ML-r2SCAN meta-GGA predicts that Sc3Pd4Ga2 (C2/m) has a cohesive energy E_c of 4.6 eV/atom. ML-r2SCAN meta-GGA predicts that Li2AlAsSe4 (R3m) has a cohesive energy E_c of 3.3 eV/atom. ML-r2SCAN meta-GGA predicts that Mn2SiGePt2 (Pnma, No. 62) has a cohesive energy E_c of 4.9 eV/atom. ML-r2SCAN meta-GGA predicts that SnHf3C2 MAX phase has a cohesive energy E_c of 7.3 eV/atom. ML-r2SCAN meta-GGA gives RhFeIn6 (I4/mmm, No. 139) a cohesive energy E_c of 3.1 eV/atom. ML-r2SCAN meta-GGA predicts that AlZnMg3 (C2/m, No. 12) has a cohesive energy E_c of 2.0 eV/atom. ML-r2SCAN meta-GGA gives BaAg2TiO4 (I-42m) a cohesive energy E_c of 5.1 eV/atom. ML-r2SCAN meta-GGA predicts that Bi3AgO4Br2 (P1, No. 1) has a cohesive energy E_c of 3.5 eV/atom. ML-r2SCAN meta-GGA predicts that Ag2AuTe3 (Immm) has a cohesive energy E_c of 2.7 eV/atom. ML-r2SCAN meta-GGA gives Y4Ru3Pt (Pmmm) a cohesive energy E_c of 5.7 eV/atom. ML-r²SCAN+rVV10 gives N18H15Cl3O2 (P-1, No. 2) a cohesive energy E_c of 3.5 eV/atom. ML-r2SCAN meta-GGA predicts that ZrRa3As10 (P6_3/mcm, No. 193) has a cohesive energy E_c of 3.6 eV/atom. ML-r2SCAN meta-GGA predicts that Al15TiGe8O48 (P312) has a cohesive energy E_c of 5.6 eV/atom. ML-r2SCAN meta-GGA gives Al4Au3IrMg2 (P-4m2, No. 115) a cohesive energy E_c of 4.0 eV/atom. ML-r2SCAN meta-GGA predicts that AgNi6Ge (Pm-3, No. 200) has a cohesive energy E_c of 4.3 eV/atom. ML-r2SCAN meta-GGA predicts that InRuCo (Pnma, No. 62) has a cohesive energy E_c of 4.3 eV/atom. ML-r2SCAN meta-GGA predicts that BiSiF (Cmcm, No. 63) has a cohesive energy E_c of 3.6 eV/atom. ML-r2SCAN meta-GGA gives V2CaCs2O6Cl2 (Cm, No. 8) a cohesive energy E_c of 5.1 eV/atom. ML-r2SCAN meta-GGA gives Sc3Ge2 (I-42d, No. 122) a cohesive energy E_c of 4.8 eV/atom. ML-r2SCAN meta-GGA gives Pd7Ge2Sb (I4/mmm, No. 139) a cohesive energy E_c of 4.4 eV/atom. ML-r²SCAN+rVV10 gives Ti2RhLa8 (C2/m, No. 12) a cohesive energy E_c of 4.6 eV/atom. ML-r2SCAN meta-GGA predicts that AuIrBa5 (C2/c, No. 15) has a cohesive energy E_c of 3.3 eV/atom. ML-r2SCAN meta-GGA predicts that Ti7Fe2 (C2/m, No. 12) has a cohesive energy E_c of 4.8 eV/atom. ML-r²SCAN+rVV10 gives PtTi12ScS3 (P2_13, No. 198) a cohesive energy E_c of 5.4 eV/atom. ML-r2SCAN meta-GGA predicts that MnK8(PF6)7F6 (P1) has a cohesive energy E_c of 4.1 eV/atom. ML-r²SCAN+rVV10 predicts that C4H10FNAu3 (P2_1, No. 4) has a cohesive energy E_c of 3.9 eV/atom. ML-r2SCAN meta-GGA predicts that HfY14Te4 (Fm-3m, No. 225) has a cohesive energy E_c of 4.4 eV/atom. ML-r2SCAN meta-GGA gives PbCu (Pmma, No. 51) a cohesive energy E_c of 3.2 eV/atom. ML-r2SCAN meta-GGA predicts that Ta2Ti3Al2Si6Mo2 (C222) has a cohesive energy E_c of 5.7 eV/atom. ML-r²SCAN+rVV10 predicts that In6AlSb7 (R3) has a cohesive energy E_c of 3.0 eV/atom. ML-r2SCAN meta-GGA predicts that Al3Co4Si (C2/m, No. 12) has a cohesive energy E_c of 4.8 eV/atom. ML-r2SCAN meta-GGA predicts that Pa2NbInSb5Rh15 (P-6m2, No. 187) has a cohesive energy E_c of 5.4 eV/atom.